# ML estimates

| Formula | Space group | Theory | Frequency of the highest longitudinal optical (LO) mode at the Γ point [cm⁻¹] |
|---|---|---|---|
| Cs2NaGaF6 | No. 12 | ML-r2SCAN+U | 530 |
| Sr3TeS2 | No. 164 | ML-r2SCAN+rVV10 | 267 |